Rough figures, taken from calculations and perturbed at random.

The approximate DFT-HSE06 data give the pairing energy for Lu_Hf (q = -1) + Si_Hf (q = -1) -> (Lu_Hf–Si_Hf) (q = -2) (energy released on pairing) for Si replacing Hf paired with Lu replacing Hf (Si_Hf–Lu_Hf) in monoclinic HfO₂ (remark: some electrons of Lu_Hf–Si_Hf(-2) may be the host's own) as 0.05 eV.
Based on approximate DFT-r2SCAN, the pairing energy for N_O (q = +5) + Si_Hf (q = 0) -> (N_O–Si_Hf) (q = +5) (energy released on pairing) for Si replacing Hf paired with N replacing O (Si_Hf–N_O) in ferroelectric orthorhombic HfO₂ (remark: N_O–Si_Hf(+5) has rearranged away from the named sites; N_O–Si_Hf(+5) may not be converged; the host may rearrange around N_O(+5); N_O(+5) may not be converged) is estimated at about 3.3 eV.
Here the pairing energy for Fermi level at the host's own trapped hole's level (energy released on pairing) for Al on Zr's site next to interstitial H in monoclinic ZrO2 (P21/c) (remark: the host may rearrange around Al_Zr–H_i(+2); the host may rearrange around Al_Zr(+1)) is given by approximate DFT-HSE06 as -0.21 eV.
For a system consisting of F on N's site next to Li on Ga's site in wurtzite GaN (P63mc), the approximate DFT-HSE06 pairing energy for F_N (q = +2) + Li_Ga (q = -1) -> (F_N–Li_Ga) (q = +1) (energy released on pairing) is about 2.3 eV.
With approximate DFT-HSE06, the pairing energy for Ga_Al (q = 0) + N_O (q = 0) -> (Ga_Al–N_O) (q = 0) (energy released on pairing) for N replacing O paired with Ga replacing Al (N_O–Ga_Al) in theta-Al₂O₃ is about 0.3 eV.
The pairing energy for N_P (q = 0) + Hᵢ (q = +1) -> (N_P–Hᵢ) (q = +1) (energy released on pairing) that approximate DFT-HSE06 assigns to N on P's site next to interstitial H in zinc-blende InP (F-43m) is 1.62 eV.
Our approximate DFT-HSE06 estimate of the pairing energy for Sc_Si (q = -1) + Cᵢ (q = 0) -> (Sc_Si–Cᵢ) (q = -1) (energy released on pairing) for Sc on Si's site next to interstitial C in 4H-SiC (P63mc) is about 0.47 eV.
Within the approximate DFT-HSE06 approximation, the pairing energy for Fermi level at the conduction band minimum (energy released on pairing) for Mg replacing Si paired with C replacing O (Mg_Si–C_O) in quartz (SiO₂) (P3₂21, No. 154) (remark: C_O–Mg_Si(-4) may not be converged) takes the value about -4.0 eV.
System: a vacancy of Sc next to interstitial H in cubic Sc2O3 (Ia-3) (remark: the host may rearrange around v_Sc–H_i(+1)); functional: approximate PBE0; pairing energy for V_Sc (q = 0) + Hᵢ (q = +1) -> (V_Sc–Hᵢ) (q = +1) (energy released on pairing): 1.01 eV.
For interstitial Li paired with Mg replacing Ga (Liᵢ–Mg_Ga) in GaN, the pairing energy for Mg_Ga (q = -1) + Liᵢ (q = +1) -> (Mg_Ga–Liᵢ) (q = 0) (energy released on pairing) at the approximate DFT-r2SCAN level of theory is 0.51 eV.
Result for Sb on Sn's site next to Zn on Sn's site in rutile SnO2 (P42/mnm), approximate DFT-r2SCAN level, pairing energy for Sb_Sn (q = +1) + Zn_Sn (q = -1) -> (Sb_Sn–Zn_Sn) (q = 0) (energy released on pairing): about 0.46 eV.
At the approximate DFT-HSE06 level, the pairing energy for Fermi level at the valence band maximum (energy released on pairing) for F replacing N paired with B replacing Ga (F_N–B_Ga) in GaN is 1.41 eV.
